Learned estimates of DFT results for known or invented materials (not calculations):

| formula | symmetry | method | average unscreened plasma frequency [eV] |
|---|---|---|---|
| Ag15TePd8Se11 | P4/mmm | ML-r2SCAN, from the Fermi surface | 2.5 |